Neural-network predictions

V2S5 (Cc), Mo on V's site, in the growth that favours it most | ML-r2SCAN with HSE06 band edges (remark: further charges may be stable) | formation energy with Fermi level in mid gap: 0.64 eV
AlGeP (P3m1), substitutional C on the P site, in the growth that favours it most | ML-r2SCAN with HSE06 band edges (remark: further charges may be stable) | formation energy with Fermi level in mid gap: 0.95 eV
Li8Sb2Po (Immm), Li-site vacancy, in the growth that favours it most | ML-r2SCAN with HSE06 band edges (remark: further charges may be stable) | formation energy with Fermi level in mid gap: -0.11 eV
CaAg2(CO3)2 (R-3), substitutional Cl on the O site, in the growth that favours it most | ML-r2SCAN with HSE06 band edges (remark: further charges may be stable) | formation energy with Fermi level in mid gap: 2.99 eV
ZnGaSe2 (Pmn21), Se on the Ga site, in the growth that favours it most | ML-r2SCAN+rVV10 with HSE06 band edges (remark: further charges may be stable) | formation energy with Fermi level in mid gap: 1.88 eV
La10Se19 (P42/n), substitutional As on the Se site, in the growth that favours it most | ML-r2SCAN+rVV10 with HSE06 band edges (remark: further charges may be stable) | formation energy with Fermi level in mid gap: 0.32 eV
CaGe2O5 (Pbam), Nb on Ge's site, in the growth that favours it most | ML-r2SCAN with HSE06 band edges (remark: further charges may be stable) | formation energy with Fermi level in mid gap: 0.20 eV
MgHgSn2As4 (I-4), Fe on Mg's site, in the growth that favours it most | ML-r2SCAN+rVV10 with HSE06 band edges (remark: further charges may be stable) | formation energy with Fermi level in mid gap: 0.79 eV
InScO3 (C2), interstitial H | an ML model of the study of a defect (r2SCAN, against HSE06's band edges) (remark: further charges may be stable) | defect's formation energy in mid-gap, under the growth that favours it: 0.15 eV
Cu2CdGeSe3S (Cm), substitutional Y on the Ge site, in the growth that favours it most | ML-r2SCAN with HSE06 band edges (remark: further charges may be stable) | formation energy with Fermi level in mid gap: 1.98 eV
Sr5Sn2P6 (Pbam), substitutional Pr on the Sr site | an ML model of the study of a defect (r2SCAN, against HSE06's band edges) (remark: further charges may be stable) | defect's formation energy in mid-gap, under the growth that favours it: 0.25 eV
Rb4CdHgP2Se11 (P3m1), Cd on the Se site, in the growth that favours it most | ML-r2SCAN+rVV10 with HSE06 band edges (remark: further charges may be stable) | formation energy with Fermi level in mid gap: 1.80 eV